Surrogate-model predictions

crystal, space group, system, theory, remark, result
monoclinic ZrO2, P21/c, Ca_Zr-Li_i pair, ML-HSE06, -, Fermi-level-dependent binding energy at mid-gap 0.68 eV
monoclinic HfO2, -, 1NN complex of one W atom in place of a host Hf atom with one P atom in place of a host O atom, estimated HSE06, -, energy released by the reaction P_O(-1) + W_Hf(0) → P_O–W_Hf(-1) 0.78 eV
HfSiO4, I41/amd, scandium replacing a silicon atom paired with a nitrogen interstitial, ML-HSE06, -, binding energy (positive if they attract) (Fermi level at mid-gap) 0.03 eV
wurtzite AlN, P63mc, interstitial Ni and C on the N sublattice side by side, ML-predicted HSE06, -, fixed-charge binding energy (q = 0) 1.36 eV
4H-SiC, P63mc, "Be on C's site next to vanadium (V, which isn't a vacancy) on Si's site", surrogate DFT-HSE06, -, association energy for Be_C^{0} + vanadium_Si^{+1} ⇌ (Be_C-vanadium_Si)^{+1} (energy released on pairing) 1.2 eV
GeO2, P42/mnm, "W(i) in the +2 charge state, rutile", ML-estimated r2SCAN, -, kinetic barrier to long-range diffusion 1.99 eV
β-Si3N4, -, Ga on the N sublattice immediately neighbouring substitutional O on the N site, ML-predicted HSE06, shallow levels aren't counted, location of ε(-2/-3) above the valence band edge 5.14 eV
BAs, -, "interstitial Mo atom with charge +1, zinc-blende", ML-predicted HSE06, -, migration energy 2.63 eV
germanium, -, nearest-neighbor pair of titanium at a germanium site and a sulfur atom occupying a germanium site, ML-predicted HSE06, shallow levels aren't counted, thermodynamic charge transition level (+1/0) from the valence band 0.28 eV
cubic BN, -, Al substituting for B next to Lu substituting for B, ML-estimated HSE06, -, complex binding energy for total charge +2 0.2 eV
corundum (Al2O3), -, nearest-neighbor pair of a N atom occupying an O site and Fe replacing an Al atom, ML-estimated HSE06, -, neutral-state association energy 0.58 eV
GaSb, F-43m, "migration of interstitial nitrogen, zinc-blende, charge -2", estimated HSE06, -, migration barrier 1.16 eV
cubic Sc2O3, -, K_i interstitial beside tungsten substituting for scandium, estimated HSE06, shallow levels aren't counted, thermodynamic +1/0 level above the valence band 4.76 eV
alpha-quartz SiO2, -, Ca_Si-Sn_Si pair, surrogate HSE06, -, "complex binding energy, Ca_Si(+1) + Sn_Si(0) → Ca_Si–Sn_Si(+1) 0.55 eV"
silicon, -, nearest-neighbor pair of a Mn interstitial and a Cl_i interstitial, ML-HSE06, -, pair binding energy (Cl_i(0) + Mn_i(0) → Cl_i–Mn_i(0)) 1.31 eV
HfZrO4, Pc, "nearest-neighbour pair of B on the Zr sublattice and the Cd-on-Hf substitution, an ordered alloy", ML-predicted HSE06, -, binding energy when E_F lies at the host's own trapped hole's level 1.06 eV
bixbyite In2O3, -, one In atom in an interstitial position adjacent to the Ti_In substitutional defect, ML-HSE06, -, neutral complex dissociation energy 0.18 eV
zinc-blende GaAs, -, Re on Ga's site next to Si on As's site, surrogate HSE06, -, binding energy for E_F pinned at mid-gap 0.53 eV
wurtzite GaN, -, single Li interstitial immediately neighbouring the Ba-on-Ga substitution, ML-estimated HSE06, -, binding energy of the complex formed via Ba_Ga(-1) + Li_i(+1) → Ba_Ga–Li_i(0) 0.78 eV
MgO, Fm-3m, La substituting for Mg as a nearest neighbour of Hf substituting for Mg, surrogate HSE06, -, reaction energy gain for Hf_Mg(0) + La_Mg(+1) + e⁻ → Hf_Mg–La_Mg(0) 0.66 eV
cubic InP, F-43m, Ag on the In sublattice as a nearest neighbour of an empty In lattice site, surrogate HSE06, -, neutral binding energy 1.15 eV
zinc-blende GaP, -, 1NN complex of a single Be interstitial with Ta on the Ga sublattice, surrogate HSE06, -, energy gain upon Ta_Ga(0) + Be_i(0) → Ta_Ga–Be_i(0) 0.64 eV
rutile SnO2, -, 1NN complex of Cl at a site normally held by O with Al at a site normally held by Sn, surrogate HSE06, -, binding energy (positive if they attract) (Al_Sn(+1) + Cl_O(+2) → Al_Sn–Cl_O(+3)) 1 eV
InGaAs2, P-4m2, "Fe migration by the interstitial mechanism, ordered zinc-blende, charge 0", ML-r2SCAN, -, migration barrier 0.33 eV
monoclinic Ga2O3, -, "nearest-neighbor pair of an extra, interstitial H atom and Nb on the Ga site", ML-predicted HSE06, -, binding energy of the pair in charge state +3 -0.64 eV
wurtzite ZnO, -, Nb_Zn-V_Zn pair [-1], estimated HSE06, -, migration energy 1.68 eV
YF3, Pnma, "Co migration by the interstitial mechanism, orthorhombic, charge 0", ML-predicted r2SCAN, -, hopping barrier for long-range diffusion 0.58 eV
zircon-type ZrSiO4, -, Be_Si-C_O pair, ML-estimated HSE06, shallow levels aren't counted, (0/-1) level measured from the valence band maximum 4.14 eV
C, Fd-3m, "vacancy-assisted Ru on C sites (with V_C) in the -1 charge state, diamond-cubic", ML-estimated r2SCAN, -, rate-limiting migration barrier 7.4 eV
"crystalline InGaZnO4, with Ga and Zn ordered in rows", -, boron at a gallium site next to a lithium atom occupying an indium site, surrogate HSE06, -, binding energy of the pair in charge state +2 0.39 eV